This document contains no calculations or measurements, only machine-learned estimates of what each named method would give. Some random noise has been added.

This section concerns a layer of Ga(010) on a substrate of molybdenum disilicide-type WSi2(101) with 7.4 Zr atoms per square nanometre sandwiched between them (remark: this method has passed no lab check, and failed one on pairs that react), whose relaxed separation energy per unit area in surrogate r2SCAN+rVV10 is about 3.0 J/m².
The surrogate r2SCAN number for the relaxed adhesion energy (work per area to split the interface, minimized over which surface keeps the impurity) of Pd(111) in contact with tetragonal zirconia-type HfO2(101) across an interface containing Zr at a coverage of 0.29 ML (remark: not checked against measurements) is about 1.3 J/m².
Surrogate r2SCAN predicts the bulk-to-interface segregation energy for the Cl interstitial where Zr meets Ge(001) (remark: an idealized interface) to be -3.0 eV.
Within the surrogate r2SCAN+rVV10 approximation, the work of separation after relaxation for the Cd(0001)-on-polar orthorhombic hafnia-type HfO2(110) interface carrying Cl at 6.8 atoms per nm² (remark: this method failed a lab check: a work of adhesion's change between two substrates) takes the value about 1.05 J/m².
The neutral binding energy (referenced to the two isolated neutral defects, positive if pairing is favoured) that surrogate HSE06 assigns to one P atom in place of a host Mo atom and one Pt atom adsorbed on the sheet on neighbouring sites in monolayer MoS2 is about 4.0 eV.
The short answer is that the surrogate HSE06 binding energy (neutral pair relative to its separate neutral parts, positive if bound) for an interstitial Ti atom paired with one Pt atom in place of a host Ge atom at nearest-neighbour distance in germanium is 1.8 eV.
Estimated overall cluster binding energy (all species neutral, positive when more stable than the fully separated parts) for a cluster of two B and two In substituted next to a vacancy in Ge (Fd-3m) (surrogate HSE06): 2.0 eV.
Density functional theory with surrogate HSE06 puts the binding energy (separated minus paired, all defects neutral) for an interstitial Co atom paired with Sb on the Ge sublattice at nearest-neighbour distance in germanium at 0.56 eV.
For a system consisting of the interface between Os(0001) and Ga2O3(100) (β-gallia structure) containing Cr at a dose of 3.8e14 cm^-2 (remark: not checked against measurements), the surrogate r2SCAN relaxed work of separation (impurity left on the energetically preferred surface) is about 1.07 J/m2.
Method: surrogate r2SCAN; property: dopant segregation energy (positive if the dopant prefers the semiconductor interior to every interface site); structure: the N interstitial at the Si(111) face beneath a layer of Hf5Ge3 (Mn5Si3 type) (remark: an idealized interface); value: -3.3 eV.
With exchange and correlation described by surrogate HSE06, the interstitial trapping energy for a vacancy decorated with one Ge on adjacent substitutional sites in Si with one Cr atom in an interstitial position attached (remark: all defects neutral) is about 3.52 eV.
For Bi(0001)/NiGe(011) (MnP structure) with a sheet density of 4.2e14 O atoms per cm² between film and substrate (remark: this method has passed no lab check, and failed one on pairs that react), the impurity-modified work of separation at the surrogate r2SCAN+rVV10 level of theory is 1.1 J/m2.
Result for an interstitial Ag atom where Nb3Rh meets SiGe(110) (remark: an idealized interface), surrogate r2SCAN level, interfacial segregation energy: -2.74 eV.
What does surrogate r2SCAN+rVV10 give for the relaxed separation work (lower of the values for leaving the impurity on the film or on the substrate) of the Ti(0001)/WC-ended ζ-Fe2N-type W2C(110) boundary decorated with C at 5.0 atoms per nm² (remark: this method has passed no lab check, and failed one on pairs that react)? 5.2 J/m2.
